Estimates from a network trained on simulations for real and hypothetical materials (not first-principles results).

Task: estimate the ML-HSE06 result for C₁₁H₁₉NO₆ [P2].
Answer: estimated band gap 6.28 eV